Estimates, from a fitted model

# ML-estimated fundamental gap [electron-volts]
NaPSe2O7 5.13
VEr2CsS7 1.55
Sr7AgSb5 1.30
NiYSe2O8 3.95
SnS0.82Te0.18 0.87
Tl5Te2Cl15 2.52
ZnSiS 2.06
MoNa3BrO4 4.46